SeH8N3O4VS (C2/c); ML-r²SCAN+rVV10; energy separation between the two highest valence bands: 0.012 eV
KLa6Mn3B36 (Aem2); ML-r2SCAN; resistivity × MFP, worst axis: 139 ×10⁻¹⁶ Ω m²
Ga2GeS (I-42d); ML-r2SCAN; maximum longitudinal piezoelectric modulus e: 0.51 C/m2
TiCuO3 (C2); ML-r2SCAN; highest e_31,f under substrate clamping: 0.82 C/m2